C26H20CoN10Sn2 [C2/m, no. 12] was studied in ML-r²SCAN+rVV10, where its separation of the two highest valence bands in the VBM spin channel equals 0.087 eV.

Within ML-r²SCAN+U, Rb2CrPu3O12 [C2/m, no. 12] is found to have a separation of the two highest valence bands in the VBM spin channel of 0.186 eV.

MgLaFeVO6 [Pc] was studied in ML-r²SCAN+U, where its separation of the two highest valence bands in the VBM spin channel equals 0.000 eV.

Within ML-r²SCAN+rVV10, Cs2PuI4Br2 [C2/m, no. 12] is found to have a separation of the two highest valence bands in the VBM spin channel of 0.092 eV.